A fitted model's guesses for possibly hypothetical materials:

With ML-r2SCAN, we obtain for the (001) surface plane of Hf4Mg2Ga2W [P4/mmm] a ΔE_N* (r2SCAN) of -1.8 eV.

With an ML model of the study of adsorption in HSE06 (starting from r2SCAN's structures), we obtain for the (116) surface of Tl2MgO4 [I41/amd] an OH adsorption energy (HSE06) of 1.5 eV.

With ML-RPBE, we obtain for the (30-31) surface plane of LaZnPb [P6_3/mmc] a NH2 adsorption energy using the revised PBE functional of Hammer, Hansen and Nørskov of -0.9 eV.

With ML-RPBE, we obtain for the (001) surface plane of Mg3Ta2N4 [P2_1/m] a ΔE_O (RPBE) of -1.7 eV.

Calculations on the (110) surface of C16H8N2 [P-1] with ML-BEEF-vdW, on RPBE's structures yield a H adsorption energy (BEEF-vdW) of 0.3 eV.

Calculations on the (100) surface plane of MgSc3N4 [Pm-3m] with ML-BEEF-vdW, on RPBE's structures yield a H adsorption energy (BEEF-vdW) of -1.4 eV.

Calculations on the (110) surface plane of V3MoMn2 [P4/mmm] with ML-RPBE yield a ΔE_S (RPBE) of -2.9 eV.

Calculations on the (0001) surface plane of Ti3Te2 [R-3m] with an ML model of the study of adsorption in HSE06 (starting from r2SCAN+rVV10's structures) yield a CO adsorption energy (HSE06) of -0.9 eV.

With ML-RPBE, we obtain for the (30-32) surface plane of BaMgGa5SiNi [P-62m] a ΔE_Cl (RPBE) of -1.6 eV.

With an ML model of the study of adsorption in HSE06+D4 (starting from r2SCAN's structures), we obtain for the (010) surface plane of Y2Ga3C [Cmcm] a CO adsorption energy (HSE06+D4) of -1.3 eV.

Calculations on the (101) surface plane of zinc tin nitride [I-42d] with an ML model of the study of adsorption in HSE06 (starting from r2SCAN's structures) yield a CO adsorption energy (HSE06) of -1.5 eV.

With ML-r2SCAN, we obtain for the (010) surface plane of TaRu3P2 [Pmc2_1] a ΔE_H* (r2SCAN) of -0.9 eV.

Calculations on the (102) surface plane of NbAl [P4/mmm] with ML-BEEF-vdW, on RPBE's structures yield a N adsorption energy (BEEF-vdW) of -1.7 eV.

Calculations on the (0001) surface of SrCa2Al6C6 [P-3m1] with an ML model of the study of adsorption in HSE06+D4 (starting from r2SCAN's structures) yield an energy change on hydrogen adsorption using the HSE06 hybrid functional with Grimme's D4 dispersion of -1.0 eV.

With ML-RPBE, we obtain for the (0001) surface plane of Pt3Se7 [P-3] a ΔE_O (RPBE) of 2.1 eV.

Calculations on the (311) surface of Co8IrS8 [Fm-3m] with ML-RPBE yield a ΔE_N (RPBE) of 0.5 eV.